Values estimated by a neural network for materials that may not exist

Compound; Space group; Functional; Result
CaSi2B2TeO13; C2, no. 5; ML-r²SCAN; hole effective mass 7.7 m0
Co12SiIn5; Immm; ML-r²SCAN; plasma frequency 3.75 eV